Rough figures, taken from calculations and perturbed at random

monoclinic gallium oxide, $\mathrm{Zn_{Ga}}$-$\mathrm{Li_{Ga}}$ associate by approximate HSE06 hybrid DFT → transition level above valence band (-1/-2) 1.62 eV
low quartz (silica), $\mathrm{V_{O}}$-$\mathrm{Al_{Si}}$ associate by approximate HSE06 hybrid DFT → transition level above valence band (+1/-1) 3.65 eV